Neural-network predictions (not calculations)

crystal; method; remark; density [g/cm³]
amorphous Sn57Co32S11 oxide; ML-r2SCAN+rVV10; a learned potential made the glass; 5.82